The numbers that follow are not calculations or measurements: all are machine-learned estimates of what the specified method would give. Some random noise has been added.

With the ML-predicted r2SCAN meta-GGA functional, the dopant segregation energy (positive if the dopant prefers the semiconductor interior to every interface site) for an interface between MoSi₂ and Ge(111) containing B occupying one Ge site (remark: an idealized interface) works out to -0.2 eV.
For the binding energy (positive if they attract) (between neutral defects) for the (Cu_Si–V_Si) defect complex in diamond cubic Si, the ML-predicted HSE06 hybrid DFT value is about 1.6 eV.
For a pair made of a substitutional Ba impurity at the Ti site and a substitutional Te impurity at the O site (Ba<sub>Ti</sub>–Te<sub>O</sub>) in anatase TiO<sub>2</sub> (#141), the binding energy of the complex (neutral pair from neutral constituents, positive if bound) at the ML-predicted HSE06 hybrid DFT level of theory is about 2.3 eV.
According to ML-predicted HSE06 hybrid DFT, the pairing energy (positive means attraction) for neutral defects for a vacancy–gold defect pair (VGa–AuGa) in zinc blende GaAs (#216) equals about 0.3 eV.
The entry for interstitial W neighboring Te substituting for O (W_i–Te_O) in α-quartz germania (P3_121, no. 152) records the ML-predicted HSE06 hybrid DFT binding energy of the complex (neutral pair from neutral constituents, positive if bound) as -1.03 eV.
As for interstitial Mo at the Er₅Si₃/SiGe(100) interface (remark: an idealized interface), the segregation energy (final minus initial energy as the dopant leaves the semiconductor interior for the best interface site) with ML-predicted r2SCAN meta-GGA comes out at -2.7 eV.
The table lists the ML-predicted HSE06 hybrid DFT neutral-interstitial binding energy for one Pt atom in an interstitial position held at a vacant site bordered by four Mg in substitutional positions in diamond-cubic germanium as 3.3 eV.
This section concerns an interstitial S atom adjacent to an interstitial Li atom in wurtzite ZnO, whose binding energy (positive if they attract) (between neutral defects) in ML-predicted HSE06 hybrid DFT is 1.6 eV.
We consider the Zr–N complex (Zr_i–N_i) in zinc-blende gallium monophosphide, for which the ML-predicted HSE06 hybrid DFT binding energy (positive if they attract) (between neutral defects) is 3.41 eV.
With ML-predicted r2SCAN meta-GGA, the film-substrate work of separation (including relaxation, with the impurity remaining on the surface where it is more stable) for the Pt(001)/ZnO(10-10) boundary decorated with an amount of F equivalent to 0.18 ML (remark: not checked against measurements) is about 1.0 J/m^2.
Checked the ML-predicted HSE06 hybrid DFT pairing energy (isolated defects minus complex) for neutral pair from neutral constituents for La on Ga's site next to interstitial vanadium in zinc-blende GaSb (F-43m) and got 1.72 eV.
